Output of a DFT surrogate for possibly hypothetical materials (not simulated directly):

| compound | theory | remark | E$_{form}$ [eV atom⁻¹] |
|---|---|---|---|
| amorphous Al–Sc–Si–La–O–N (12.9 at.% Al, 11 at.% Sc, 10.6 at.% Si, 4.7 at.% La, 54.1 at.% O and 6.7 at.% N) | ML-r²SCAN | a learned potential made the glass | -3.1 |
| amorphous AlAsSbTe (atomic ratio Al:As:Sb:Te = 4:19:12:65) | ML-r²SCAN+D3 | a learned potential made the glass | 0.0 |
| amorphous Ga$_{25.6}$Si$_{12}$O$_{62.4}$ | ML-r²SCAN | a learned potential made the glass | -2.5 |
| amorphous Ge$_{16.3}$Ta$_{10.1}$Al$_{6.2}$O$_{67.3}$ | ML-r²SCAN | a learned potential made the glass | -2.6 |
| amorphous Si93Mg7 oxynitride with 37% N | ML-r²SCAN | a learned potential made the glass | -2.1 |
| amorphous Si$_{22.2}$Mg$_{7.4}$Y$_{7.4}$O$_{63}$ | ML-r²SCAN | a learned potential made the glass | -3.1 |
| amorphous Te54Sb15Se31 | ML-r²SCAN+D3 | a learned potential made the glass | 0.0 |
| amorphous AsTeS (atomic ratio As:Te:S = 8:19:73) | ML-r²SCAN+D3 | a learned potential made the glass | 0.1 |
| amorphous Si$_{12.7}$Y$_{9.4}$Al$_{8.6}$La$_{6.7}$O$_{62.5}$ | ML-r²SCAN | a learned potential made the glass | -3.4 |
| amorphous Mg58Al28S14 oxide | ML-r²SCAN | a learned potential made the glass | -2.9 |
| amorphous GeSbSeS (atomic ratio Ge:Sb:Se:S = 16:8:48:28) | ML-r²SCAN+D3 | a learned potential made the glass | -0.1 |
| amorphous GaSbTeSe (atomic ratio Ga:Sb:Te:Se = 12:13:55:20) | ML-r²SCAN+D3 | a learned potential made the glass | -0.1 |
| amorphous As28S72 | ML-r²SCAN+D3 | a learned potential made the glass | 0.0 |
| (Al₂O₃)₀.₃₄₉(La₂O₃)₀.₃₀₃(Ta₂O₅)₀.₁₈₃(SiO₂)₀.₁₆₅ glass | ML-r²SCAN | a learned potential made the glass | -3.3 |
| amorphous Mg–Si–Y–Al–O–N (21.2 at.% Mg, 12.6 at.% Si, 9 at.% Y, 2.3 at.% Al, 37.9 at.% O and 17 at.% N) | ML-r²SCAN | a learned potential made the glass | -2.5 |
| amorphous Si$_{23.8}$Mg$_{8.2}$Ta$_{3.5}$O$_{64.5}$ | ML-r²SCAN | a learned potential made the glass | -2.9 |